| crystal | functional | remark | predicted optical band gap E_g from the Tauc plot [eV] |
|---|---|---|---|
| amorphous Ge–As–Sb–S (19 at.% Ge, 42 at.% As, 16 at.% Sb and 23 at.% S) | ML-r2SCAN with HSE06's shift | a learned potential made the glass; this method failed a lab check | 0.66 |
| amorphous aluminum silicon oxide (Si/(Al+Si) = 0.05) | ML-r2SCAN with HSE06's shift | a learned potential made the glass; this method failed a lab check | 5.60 |